About these data: all values are estimated by a machine-learned model of the named method and are neither calculated nor measured. Some random noise has been added.

For Tl on Si(001) with P at a site normally held by Si at the interface (remark: an idealized interface), the interface segregation energy at the ML-predicted r2SCAN level of theory is -1.02 eV.
Density functional theory with ML-predicted r2SCAN+rVV10 puts the work of separation (relaxed separated slabs minus the joined interface, per unit area, with the impurity on its preferred side) for the Ag(111)-on-Ta-ended aluminium diboride-type TaB2(0001) interface carrying 1.2e15 atoms/cm² of Cl (remark: this method has passed no lab check, and failed one on pairs that react) at 0.60 J/m2.
With ML-predicted HSE06, the binding energy (energy released when two neutral defects form a neutral pair) for Si containing Al on the Si sublattice and a single Sc atom replacing Si as nearest neighbours is 0.67 eV.
ML-predicted r2SCAN predicts the segregation energy (energy change on moving the dopant from inside the semiconductor to its most stable interface site) for a substitutional Be atom in the interfacial region of Er (hcp)/SiGe(001) (remark: an idealized interface) to be -1.3 eV.
